Surrogate-model predictions for real and hypothetical materials (not simulated directly)

Task: estimate the ML-DFT (r2SCAN) result for tetragonal Ti$_{2}$Mg [I4/mmm].
Answer: intraband plasma frequency 2.78 eV

Task: estimate the ML-r2SCAN+rVV10 result for amorphous Nb54Ge13Te33 (remark: a learned potential made the glass).
Answer: Young's modulus (Y) 69 GPa

Q: What does ML-DFT (r2SCAN) give for the (10$\bar{1}$) surface of monoclinic Y$_{3}$ScS$_{6}$ [C2/m]?
A: The γ$_{surf}$ is 0.54 J m-2.

Q: What does ML-DFT (r2SCAN) give for the (103) surface of Tl4Ra2N [I41/amd]?
A: The work function φ is 2.74 eV.

Task: estimate the ML-DFT (r2SCAN) result for orthorhombic AlSc$_{5}$ [Cmmm].
Answer: modulus of rigidity (G) 39.4 GPa

Q: What does ML-DFT (r2SCAN) give for the (201) surface of monoclinic K$_{6}$O$_{2}$S [C2/m]?
A: The γ$_{surf}$ is 0.21 J m-2.

Task: estimate the ML-r2SCAN+rVV10 result for rhombohedral Na$_{14}$Sb$_{2}$P$_{2}$S$_{8}$O [R3].
Answer: electron effective mass m* 0.59 m_e

Q: What does ML-r2SCAN+rVV10 give for InSe (0001) (P$\bar{6}$m2) covered by orthorhombic Cs$_{2}$P$_{3}$ (111) (remark: this method failed a lab check)?
A: The interfacial work of separation is 0.24 J m-2.

Q: What does ML-DFT (r2SCAN) give for tetragonal SnBa$_{2}$O$_{4}$ [P4/mmm]?
A: The electron effective mass m* is 0.40 m_e.

Q: What does ML-HSE06 + spin-orbit coupling give for the Si$_{0.875}$Ge$_{0.0625}$Sn$_{0.0625}$/Ge heterojunction, strained to GaAs (110) (remark: this method failed a lab check)?
A: The valence band lineup (Si$_{0.875}$Ge$_{0.0625}$Sn$_{0.0625}$ measured from Ge) is -0.47 eV.

Task: estimate the ML-DFT (r2SCAN) result for tetragonal Pd$_{12}$Mn$_{3}$Si [P4/mmm].
Answer: intraband plasma frequency 4.16 eV

Q: What does ML-r2SCANh give for cubic Tl$_{5}$Sc$_{3}$O$_{12}$ [Ia$\bar{3}$d]?
A: The optical dielectric constant is 5.27.

Task: estimate the ML-r2SCAN+U result for triclinic NiTcGa$_{2}$O$_{4}$ [P1].
Answer: hole effective mass m$_{h}$* 2.61 m_e

Q: What does ML-DFT (r2SCAN) give for cubic AlNaGe [F$\bar{4}$3m] (temperature: 300)?
A: The direction-averaged phonon thermal conductivity of the isotopically pure crystal at 300 K from the Boltzmann transport equation with r2SCAN is 7.6 W m⁻¹ K⁻¹.

Task: estimate the ML-DFT (r2SCAN) result for Ba4Sb2O9 [R32].
Answer: hole effective mass m$_{h}$* 10.0 m_e

Task: estimate the ML-r2SCAN with HSE06 band edges result for interstitial Ba in Ba2SiO4 [Pnma] (in the growth that favours it most) (remark: further charges may be stable).
Answer: formation energy ΔE$_{f}$ with the Fermi level at the center of the bandgap 4.07 eV